Compound	Symmetry	Case	Functional	Result
MoRu5Si4	P4/mmm	(105) face	ML-RPBE	H adsorption energy (RPBE) -0.6 eV
CsHIF	Cm	-	ML-r2SCAN+rVV10	shear modulus 4.6 GPa